Approximate values from a learned model for real and hypothetical materials

According to ML-PBEsol, MgRh2Bi3 in P-3m1 has a phonon-limited resistivity at 300 K of 52 μΩ cm.
At the ML-r2SCAN level, tetragonal Pt3YP in P4mm, no. 99 shows a phonon-limited resistivity at 300 K of 23.3 μΩ cm.
According to ML-PBEsol, rhombohedral GaV3Nb2 in R-3m, no. 166 has a phonon-limited resistivity at 300 K of 61 μΩ cm.
At the ML-PBEsol level, orthorhombic TlCo2Sm in Pmma, no. 51 shows a phonon-limited resistivity at 300 K of 61 μΩ cm.
According to ML-r2SCAN, Rh3ZnGa2 in P4/mmm has a phonon-limited resistivity at 300 K of 5.3 μΩ cm.
According to ML-r2SCAN, rhombohedral Bi6Rh in R-3m, no. 166 has a phonon-limited resistivity at 300 K of 72 μΩ cm.
According to ML-PBEsol, orthorhombic Cr3Te8Ir6S4 in Immm, no. 71 has a phonon-limited resistivity at 300 K of 130 μΩ cm.
At the ML-PBEsol level, tetragonal ScSi2 (scandium disilicide) in I41/amd, no. 141 shows a phonon-limited resistivity at 300 K of 17.7 μΩ cm.
According to ML-PBEsol, trigonal SnCu2P2 in P-3m1, no. 164 has a phonon-limited resistivity at 300 K of 20.6 μΩ cm.
According to ML-PBEsol + SOC, hexagonal Sc3Sb2Si in P63/mmc, no. 194 has a phonon-limited resistivity at 300 K of 27.7 μΩ cm.
At the ML-PBEsol + SOC level, monoclinic Pt3MoSn3La in Cm, no. 8 shows a phonon-limited resistivity at 300 K of 79 μΩ cm.
According to ML-r2SCAN, orthorhombic RuSi (ruthenium monosilicide) in Pnma, no. 62 has a phonon-limited resistivity at 300 K of 40.7 μΩ cm.